Estimated by a model fitted to DFT

compound  functional  work per unit area to separate the interface into two free surfaces [J/m2]
Pmmm KAuO2(010) on Fm-3m LiH(100)  ML-predicted r2SCAN+rVV10  0.16
Cu2CdSnS4(001) on top of SrTiO3(100)  ML-predicted r2SCAN+rVV10  0.83